Machine-learning estimates, not calculations

{"compound": "niobium gallium carbide (0001) with an iridium oxide (100) overlayer", "method": "estimated r2SCAN+rVV10", "work of separation [J/m²]": 5.48}
{"compound": "strontium hydride bromide (001) with a molybdenum phosphide (10-11) overlayer", "method": "estimated r2SCAN+rVV10", "remark": "this method failed a lab check: work of separation", "work of separation [J/m²]": 0.7}
{"compound": "Fm-3m Ca(111) on Pm-3m ErMg(111)", "method": "estimated r2SCAN+rVV10", "work of separation [J/m²]": 1.46}
{"compound": "Pm-3m ScF3(110) on F-43m GaN(110)", "method": "estimated r2SCAN+rVV10", "work of separation [J/m²]": 1.49}
{"compound": "ruthenium (0001)/rhenium trioxide (110)", "method": "estimated r2SCAN+rVV10", "remark": "this method has passed no lab check, and failed one on pairs that react", "work of separation [J/m²]": 1.3}
{"compound": "boron phosphide (110) with a lithium hexafluorozirconate (10-10) overlayer", "method": "estimated r2SCAN+rVV10", "work of separation [J/m²]": 0.29}
{"compound": "TiTc (110) with a nickel disilicide (110) overlayer", "method": "estimated r2SCAN+rVV10", "work of separation [J/m²]": 4.21}
{"compound": "LiC (101) with a trinickel phosphide (100) overlayer", "method": "estimated r2SCAN+rVV10", "remark": "this method failed a lab check: work of separation", "work of separation [J/m²]": 1.15}
{"compound": "R-3m Bi(01-12) on Fd-3m Si(111)", "method": "estimated r2SCAN+rVV10", "remark": "this method failed a lab check: work of separation", "work of separation [J/m²]": 1.82}
{"compound": "beryllium (10-10) with a nickel carbide (11-23) overlayer", "method": "estimated r2SCAN+rVV10", "work of separation [J/m²]": 4.18}
{"compound": "hafnium tritelluride (001) with a manganese aluminum (001) overlayer", "method": "estimated r2SCAN+rVV10", "work of separation [J/m²]": 1.6}
{"compound": "sodium (110) with a zirconium nitride (100) overlayer", "method": "estimated r2SCAN+rVV10", "work of separation [J/m²]": 0.65}
{"compound": "cobalt (0001)/zirconium monosilicide (111)", "method": "estimated r2SCAN+rVV10", "remark": "this method has passed no lab check, and failed one on pairs that react", "work of separation [J/m²]": 3.51}
{"compound": "potassium bromide (100) with a hafnium monosilicide (210) overlayer", "method": "estimated r2SCAN+rVV10", "remark": "this method failed a lab check: work of separation", "work of separation [J/m²]": 0.4}
{"compound": "beryllium (0001)/titanium nitride (001)", "method": "estimated r2SCAN+rVV10", "remark": "this method has passed no lab check, and failed one on pairs that react", "work of separation [J/m²]": 1.69}
{"compound": "rubidium fluoride (100) with a Rb2CaH4 (001) overlayer", "method": "estimated r2SCAN+rVV10", "work of separation [J/m²]": 0.16}
{"compound": "aluminum (001)/Sn-ended calcium stannate (010)", "method": "estimated r2SCAN+rVV10", "remark": "this method failed a lab check: a work of adhesion's change between two substrates", "work of separation [J/m²]": 2.48}
{"compound": "P42/mnm TaO2(100) on Pm-3m NdB6(111)", "method": "estimated r2SCAN+rVV10", "work of separation [J/m²]": 1.53}
{"compound": "nickel antimonide (10-10) with a CuAl (001) overlayer", "method": "estimated r2SCAN+rVV10", "work of separation [J/m²]": 1.84}
{"compound": "I222 Ag2BaSnS4(001) on P4/nmm Ba2OTe(001)", "method": "estimated r2SCAN+rVV10", "work of separation [J/m²]": 0.45}
{"compound": "Hf3Ge2 (110) with an arsenic (0001) overlayer", "method": "estimated r2SCAN+rVV10", "work of separation [J/m²]": 2.16}
{"compound": "Cmcm CrB(010) on Pm-3m RbMnF3(100)", "method": "estimated r2SCAN+rVV10", "remark": "this method failed a lab check: work of separation", "work of separation [J/m²]": 2.1}
{"compound": "hexagonal molybdenum disulfide (0001) with a SrCaGe (001) overlayer", "method": "estimated r2SCAN+rVV10", "work of separation [J/m²]": 0.77}
{"compound": "indium phosphide (100) with a lanthanum monosulfide (100) overlayer", "method": "estimated r2SCAN+rVV10", "remark": "this method failed a lab check: work of separation", "work of separation [J/m²]": 1.52}